Machine-learning estimates, not calculations

With surrogate r²SCAN+rVV10, we obtain for orthorhombic PtGe₂ (010)/orthorhombic SrHfO₃ (101) (remark: this method failed a lab check: work of separation) a work of separation of 1.18 J/m².

With surrogate r²SCAN+rVV10, we obtain for P63/mmc Ti2AlC(0001) on I4/mmm Ba2ZnN2(001) (remark: this method failed a lab check: work of separation) a work of separation of 1.06 J/m².

With surrogate r²SCAN+rVV10, we obtain for tetragonal TiH₂ (101)/orthorhombic ScGe (001) a work of separation of 1.71 J/m².

With surrogate r²SCAN+rVV10, we obtain for P63mc MoN(11-20) on Cmc21 Ge2ON2(100) (remark: this method failed a lab check: work of separation) a work of separation of 3.44 J/m².

With surrogate r²SCAN+rVV10, we obtain for tetragonal PtS (100)/β-PbF₂ (111) a work of separation of 0.68 J/m².

Calculations on D0a TaNi₃ (010)/trigonal SrMg₂Sb₂ (0001) with surrogate r²SCAN+rVV10 (remark: this method failed a lab check: work of separation) yield a work of separation of 2.6 J/m².

Calculations on tetragonal ZnCN₂ (110)/monoclinic BiO₂ (111) with surrogate r²SCAN+rVV10 yield a work of separation of 0.7 J/m².

Calculations on fcc Au (111)/pyrite-type RuSe₂ (100) with surrogate r²SCAN+rVV10 (remark: this method failed a lab check: work of separation) yield a work of separation of 1.18 J/m².

With surrogate r²SCAN+rVV10, we obtain for hexagonal NbB₂ (10-11)/trigonal CaMg₂N₂ (0001) (remark: this method failed a lab check: work of separation) a work of separation of 1.38 J/m².

Calculations on trigonal SrSb₂O₆ (11-20)/trigonal HfS₂ (0001) with surrogate r²SCAN+rVV10 yield a work of separation of 0.27 J/m².

With surrogate r²SCAN+rVV10, we obtain for R-3m HgIn(01-12) on P63mc AlN(11-20) (remark: this method failed a lab check: work of separation) a work of separation of 0.94 J/m².

Calculations on fcc Ac (111)/orthorhombic Ir₂Si (001) with surrogate r²SCAN+rVV10 yield a work of separation of 3.57 J/m².

Calculations on cubic DyH₂ (111)/palmierite-type Sr₃V₂O₈ (0001) with surrogate r²SCAN+rVV10 (remark: this method failed a lab check: work of separation) yield a work of separation of 0.63 J/m².

Calculations on orthorhombic Fe₃Al₂Si₄ (010)/orthorhombic Sr₂Ta₂O₇ (010) with surrogate r²SCAN+rVV10 (remark: this method failed a lab check: work of separation) yield a work of separation of 1.2 J/m².

With surrogate r²SCAN+rVV10, we obtain for trigonal Ti₂O (01-11)/cubic Li₂S (111) (remark: this method failed a lab check: work of separation) a work of separation of 0.7 J/m².

With surrogate r²SCAN+rVV10, we obtain for hexagonal InGaO₃ (0001)/rhombohedral RbNdO₂ (10-14) a work of separation of 1.31 J/m².

Calculations on hexagonal WB₂ (10-12)/cubic KCl (100) with surrogate r²SCAN+rVV10 (remark: this method failed a lab check: work of separation) yield a work of separation of 0.59 J/m².

With surrogate r²SCAN+rVV10, we obtain for hcp Os (0001)/orthorhombic Sc₂Te₃ (001) (remark: this method failed a lab check: work of separation) a work of separation of 1.69 J/m².

Calculations on I4/mcm Mo5Ge3(101) on R-3c Ga2O3(01-12) with surrogate r²SCAN+rVV10 (remark: this method failed a lab check: work of separation) yield a work of separation of 2.06 J/m².

Calculations on cubic NaF (100)/cubic GaSb (100) with surrogate r²SCAN+rVV10 yield a work of separation of 0.41 J/m².

Calculations on C2/c BiVO4(010) on R-3c Cr2O3(01-12) with surrogate r²SCAN+rVV10 yield a work of separation of 1.78 J/m².

Calculations on Fm-3m LaMg3(110) on I4/mcm V5Si3(110) with surrogate r²SCAN+rVV10 yield a work of separation of 2.58 J/m².

With surrogate r²SCAN+rVV10, we obtain for fcc Rh (100)/monoclinic TiO (20-1) a work of separation of 4.18 J/m².

With surrogate r²SCAN+rVV10, we obtain for bcc W (111)/trigonal SnSe₂ (0001) (remark: this method failed a lab check: work of separation) a work of separation of 2.96 J/m².

With surrogate r²SCAN+rVV10, we obtain for mullite-type Bi₂Al₄O₉ (010)/cubic CdTe (110) a work of separation of 0.25 J/m².

Calculations on P-4m2 InGaP2(112) [zincblende (110)] on P63/mmc MoS2(0001) with surrogate r²SCAN+rVV10 yield a work of separation of 0.26 J/m².

Calculations on the Cu (111)/TiSi₂ (001) (C54 type) interface with surrogate r²SCAN+rVV10 (remark: this method has passed no lab check, and failed one on pairs that react) yield a work of separation of 3.1 J/m².

Calculations on hexagonal LaCu₂ (10-11)/tetragonal LaOF (100) with surrogate r²SCAN+rVV10 (remark: this method failed a lab check: work of separation) yield a work of separation of 1.25 J/m².

Calculations on Fm-3m ErAs(100) on Fm-3m Co2MnSi(211) with surrogate r²SCAN+rVV10 yield a work of separation of 2.35 J/m².

With surrogate r²SCAN+rVV10, we obtain for orthorhombic Ni₂Ge (001)/hexagonal Zr (10-11) a work of separation of 4.55 J/m².

With surrogate r²SCAN+rVV10, we obtain for I4/mcm Cr5B3(101) on P-4m2 InGaP2(112) [zincblende (110)] (remark: this method failed a lab check: work of separation) a work of separation of 2.84 J/m².

With surrogate r²SCAN+rVV10, we obtain for Rh(001) on Na2O(110) (antifluorite structure) (remark: this method failed a lab check: a work of adhesion's change between two substrates) a work of separation of 1.61 J/m².